ML estimates for real and hypothetical materials (not first-principles results):

[ML-HSE06 + SOC] In0.75Ga0.25As0.9375Sb0.0625/indium arsenide heterojunction, strained to In0.75Ga0.25As0.9375Sb0.0625 (001) (remark: this method failed a lab check): CBO (second layer relative to the first layer) = 0.0 eV
[ML-r2SCAN+rVV10 with HSE06 band edges] P63/mmc InSe(0001) on P42/nmc ZrO2(101), fit 2: VBO (film relative to the substrate) = 2.4 eV